Machine-learning estimates, not calculations

When cubic Ca3SnO(100)/β-TeO3(10-11) is calculated with surrogate r²SCAN+rVV10, the work per unit area to separate the interface into two free surfaces is 3.99 J m⁻².